Task: estimate the ML-DD-RSH-CAM result for Si on Al's site in Ag2Al2OSe3 (C2) (remark: further charges may be stable).
Answer: E(0/+1) - E$_{VBM}$ 2.5 eV

Task: estimate the ML-HSE06 result for the $\mathrm{Nb_{Zr}}$ defect in ZrO$_{2}$ (Pca2$_{1}$) (remark: further charges may be stable).
Answer: E(0/+1) - E$_{VBM}$ 3.7 eV

Q: What does ML-r²SCAN+rVV10 with HSE06 band edges give for HfSe$_{2}$ monolayer supported on RhTe$_{2}$ (remark: this method failed a lab check)?
A: The Schottky barrier to the conduction band is 0.3 eV.

Task: estimate the ML-r²SCAN+D3 result for amorphous As44Sb7S49 (remark: a learned potential made the glass).
Answer: per-atom formation energy 0.0 eV per atom

Task: estimate the ML-r2SCAN result for Y$_{3}$Ga$_{2}$Ir$_{3}$Au (Amm2).
Answer: elastic shear modulus 46 GPa

Task: estimate the ML-r²SCAN+rVV10 result for V(110) on Pt2Si(101) (ThH2 structure) (remark: this method failed a lab check).
Answer: interface separation energy 4.2 J/m²

Q: What does ML-r²SCAN+rVV10 with HSE06 band edges give for the CdTe(110) [F-43m]/CaWO$_{4}$(001) [I4$_{1}$/a] interface?
A: The band offset VBM(film) − VBM(substrate) is 3.2 eV.

Q: What does ML-r²SCAN+rVV10 with HSE06 band edges give for the $\mathrm{N_{S}}$ defect in Fr$_{3}$TaCd$_{3}$S$_{9}$ (C2/c) (remark: further charges may be stable)?
A: The E(0/+1) - E$_{VBM}$ is 0.6 eV.

Q: What does ML-r²SCAN+U give for CsSr$_{2}$Cr$_{2}$F$_{11}$ (I4/mmm)?
A: The electron band mass is 4 m_0.

Q: What does ML-HSE06 give for Cd$_{3}$TeS$_{2}$ (C2)?
A: The estimated electronic band gap is 1.7 eV.

Q: What does ML-r²SCAN with HSE06 band edges give for ZnSe(001) contacted by ZrZn$_{2}$ (remark: this method failed a lab check)?
A: The Schottky barrier to the conduction band is 1.0 eV.

Task: estimate the ML-r²SCAN+rVV10 with HSE06 band edges result for Ni(111)/bixbyite-structured Y$_{2}$O$_{3}$(110).
Answer: Schottky barrier to the conduction band 2.5 eV